Crystal	Theory	Remark	Density [g/cm3]
non-crystalline Se-Ge-Te (33 at.% Ge and 14 at.% Te, balance Se)	ML-r2SCAN+rVV10	a learned potential made the glass	4.46
amorphous Ta37Nb30Hf22Si11 oxide	ML-r2SCAN+rVV10	a learned potential made the glass	6.19
non-crystalline germanium magnesium oxide (Ge0.54Mg0.46O1.54)	ML-r2SCAN+rVV10	a learned potential made the glass	4.02
non-crystalline HfAlZrON (24.2 at.% Hf, 13.3 at.% Al, 2.8 at.% Zr, 31 at.% O and 28.6 at.% N)	ML-r2SCAN+rVV10	a learned potential made the glass	7.90
amorphous P65Mg29Al6 oxide	ML-r2SCAN+rVV10	a learned potential made the glass	2.62
amorphous Y82Zr15Si3	ML-r2SCAN	a learned potential made the glass	4.77
non-crystalline Hf-La-Y-O (cation ratio Hf:La:Y = 77:16:7)	ML-r2SCAN+rVV10	a learned potential made the glass	8.62
amorphous Si61Al20Sr19 oxynitride with 35% N	ML-r2SCAN+rVV10	a learned potential made the glass	3.15
amorphous Zr75N25 oxide	ML-r2SCAN+rVV10	a learned potential made the glass	5.21
non-crystalline Sb-Se-Ge (41 at.% Se and 14 at.% Ge, balance Sb)	ML-r2SCAN+rVV10	a learned potential made the glass	5.37
non-crystalline Sc-Ba-O (cation ratio Sc:Ba = 79:21)	ML-r2SCAN+rVV10	a learned potential made the glass	4.28
non-crystalline Se-Sb-Te (5 at.% Sb and 4 at.% Te, balance Se)	ML-r2SCAN+rVV10	a learned potential made the glass	4.40
a-Nb-Si-B (21 at.% Si and 14 at.% B, balance Nb)	ML-r2SCAN	a learned potential made the glass	7.15
(SiO2)0.6(CaO)0.289(Y2O3)0.111 glass	ML-r2SCAN+rVV10	a learned potential made the glass	3.22
non-crystalline hafnium germanium tantalum silicon oxide (Hf0.73Ge0.11Ta0.1Si0.06O2.05)	ML-r2SCAN+rVV10	a learned potential made the glass	8.30
non-crystalline Te-La-Ga-Sb (6 at.% La, 6 at.% Ga and 6 at.% Sb, balance Te)	ML-r2SCAN+rVV10	a learned potential made the glass	5.71
amorphous Ta45Si35Ti20 oxide	ML-r2SCAN+rVV10	a learned potential made the glass	5.04
a-Fe-Ti-B-P (6 at.% Ti, 5 at.% B and 5 at.% P, balance Fe)	ML-r2SCAN	a learned potential made the glass	7.23
non-crystalline silicon lithium aluminum strontium oxide (Si0.44Li0.3Al0.16Sr0.1O1.37)	ML-r2SCAN+rVV10	a learned potential made the glass	2.70
non-crystalline aluminum titanium silicon oxide (Al0.56Ti0.32Si0.12O1.72)	ML-r2SCAN+rVV10	a learned potential made the glass	3.31
non-crystalline Si-Ge-In (30 at.% Ge and 24 at.% In, balance Si)	ML-r2SCAN+rVV10	a learned potential made the glass	4.93
non-crystalline BLaAlCaON (13.6 at.% B, 12.3 at.% La, 11.4 at.% Al, 5.1 at.% Ca, 50.7 at.% O and 6.9 at.% N)	ML-r2SCAN+rVV10	a learned potential made the glass	4.11
non-crystalline Zn-Y-P-O (cation ratio Zn:Y:P = 79:11:10)	ML-r2SCAN+rVV10	a learned potential made the glass	5.15
amorphous Si59Al41 oxynitride with 24% N	ML-r2SCAN+rVV10	a learned potential made the glass	2.77
a-Co-B-Fe (38 at.% B and 15 at.% Fe, balance Co)	ML-r2SCAN	a learned potential made the glass	7.59
non-crystalline Ge-S-Ga-Te (24 at.% S, 22 at.% Ga and 17 at.% Te, balance Ge)	ML-r2SCAN+rVV10	a learned potential made the glass	4.68
non-crystalline Ge-Se-S-Sb (33 at.% Se, 19 at.% S and 15 at.% Sb, balance Ge)	ML-r2SCAN+rVV10	a learned potential made the glass	4.52
amorphous Si42Hf38Ba20 oxide	ML-r2SCAN+rVV10	a learned potential made the glass	5.47
non-crystalline Hf-B-Si-Lu-O (cation ratio Hf:B:Si:Lu = 82:11:3:4)	ML-r2SCAN+rVV10	a learned potential made the glass	8.68
amorphous Hf50Al28Zr22 oxide	ML-r2SCAN+rVV10	a learned potential made the glass	7.18
amorphous Ca63Si37 oxynitride with 34% N	ML-r2SCAN+rVV10	a learned potential made the glass	2.97
a-Co-Nb-Y (16 at.% Nb and 6 at.% Y, balance Co)	ML-r2SCAN	a learned potential made the glass	8.45